Estimates, from a fitted model

# ML-estimated bandgap [eV]; ML-estimated total thermal conductivity [W/(cm K)]; ML-estimated heat of formation [eV/atom]
Mg2SiS4 (Pnma) | 4.3 0.024 -1.38
Hg2SeS2 | 1.6 0.0061 -0.20
Cs2.16Ag0.84TaS4 | 2.8 0.0061 -1.21
Ga0.4In0.6P | 1.8 0.14 -0.42
Mo3NbCs3S13 | 1.7 0.011 -0.90
Mg2AgAlSe0.16Te3.84 | 2.4 0.011 -0.75
S4PHg3Br | 2.6 0.0047 -0.35
CdS0.95O0.05 | 2.3 0.071 -0.78
W0.06Mo0.94Se2 | 1.5 0.27 -0.79
Cs0.44K0.56SnBr3 (Pnma) | 2.5 0.0034 -1.33
GdScSe3 | 1.2 0.012 -2.00
Pr2Se0.95S0.05O6 | 4.3 0.026 -2.66
Fe2(ONa)3Br | 2.4 0.029 -1.69
NiK5SO2 | 1.6 0.016 -1.27
SnKCl3 (R3m) | 3.6 0.0065 -1.58
ordered Cs0.5Li0.5PrSe2 | 2.6 0.011 -1.94